# Neural-network predictions for known or invented materials

Within ML-r²SCAN, a dilute Nb impurity in metallic silver is found to have an impurity solution energy relative to its pure element of 1.84 eV. Within ML-r²SCAN, a dilute Ir impurity in zirconium in P6/mmm, no. 191 is found to have an impurity solution energy relative to its pure element of -0.76 eV.